Surrogate-model predictions for known or invented materials.

compound; symmetry; theory; static permittivity
Ba3Te2Se; #164; ML-r²SCAN and r²SCAN+rVV10; 11